Within ML-r²SCAN, tetragonal Hf3CuGa3 (space group P4222) is found to have an elastic constant (C66) of 89 GPa. Within ML-r²SCAN, LaPt3Te (space group I4mm) is found to have an elastic constant (C66) of 38 GPa. monoclinic Y2Fe18Pt3Rh7 (space group P2/c) was studied in ML-r²SCAN, where its elastic constant (C66) equals 74 GPa. triclinic Mg2SnRuO6 (space group P1) was studied in ML-r2SCAN+U, where its elastic constant (C66) equals 95 GPa. tetragonal Ta5GeSi2 (space group I4/mcm) was studied in ML-r²SCAN, where its elastic constant (C66) equals 134 GPa. Within ML-r2SCAN+rVV10, orthorhombic K3Ta2B3S14 (space group Imm2) is found to have an elastic constant (C66) of 10 GPa. Within ML-r²SCAN, ScCdAl (space group Pnma) is found to have an elastic constant (C66) of 51 GPa. orthorhombic Mg6AlBi (space group Amm2) was studied in ML-r²SCAN, where its elastic constant (C66) equals 17 GPa. Within ML-r²SCAN, orthorhombic Sc2Au3Ga (space group Pmm2) is found to have an elastic constant (C66) of 49 GPa. Within ML-r2SCAN+rVV10, triclinic As2OTe2 (space group P1) is found to have an elastic constant (C66) of 13 GPa. monoclinic VNi3 (space group P21/m) was studied in ML-r²SCAN, where its elastic constant (C66) equals 101 GPa. Zr4Cu2SnRh (space group P4/mmm) was studied in ML-r²SCAN, where its elastic constant (C66) equals 31 GPa. Within ML-r2SCAN+U, monoclinic CoNb2V2O8 (space group C2) is found to have an elastic constant (C66) of 59 GPa. tetragonal Hf2TiVTe2 (space group P4mm) was studied in ML-r²SCAN, where its elastic constant (C66) equals 81 GPa. Within ML-r2SCAN+rVV10, CsTbCdTe3 (space group Cmcm) is found to have an elastic constant (C66) of 15 GPa. Within ML-r2SCAN+U, BaRhVF7 (space group P21/c) is found to have an elastic constant (C66) of 29 GPa.